# Output of a DFT surrogate for real and hypothetical materials

ML-r²SCAN+rVV10 shifted to the HSE06 gap run on Sr3InP3 in #14 finished: onset of direct absorption at 10 per μm = 2.52 eV
ML-DFT (r2SCAN) run on YCu2Si2 in #139 finished: density = 5.80 g/cm³